crystal & method & remark & Schottky barrier height for electrons [eV] \\
\hline
PtGe/SiGe (110) & ML-r²SCAN with HSE06 band edges & this method failed a lab check & 0.86 \\
ScGa$_3$/SiGe (110) & ML-r²SCAN with HSE06 band edges & this method failed a lab check & 0.60 \\
Au2Ga on InAlP2(110) & ML-r²SCAN with HSE06 band edges & this method failed a lab check & 1.33 \\
Ti$_2$In$_5$/Si (111), with F segregation & ML-r²SCAN with HSE06 band edges & this method failed a lab check & 0.44 \\
YRh$_5$/ZnO (000$\bar{1}$) & ML-r²SCAN with HSE06 band edges & this method failed a lab check & -0.12 \\
PdTe$_2$/InAlP$_2$ (001) & ML-r²SCAN with HSE06 band edges & this method failed a lab check & 1.25 \\
VIr$_3$/GaN (000$\bar{1}$) & ML-r²SCAN with HSE06 band edges & this method failed a lab check & 1.35 \\
VCoSi/Si (001), with H segregation & ML-r²SCAN with HSE06 band edges & this method failed a lab check & 0.58 \\